| Compound | Symmetry | Theory | ρλ product along the least favorable axis [×10⁻¹⁶ Ω m²] |
|---|---|---|---|
| LaCo2Ga2B | P-1 | ML-r2SCAN meta-GGA | 43.5 |
| MgIn5Al | P4/mmm | ML-r2SCAN meta-GGA | 10.8 |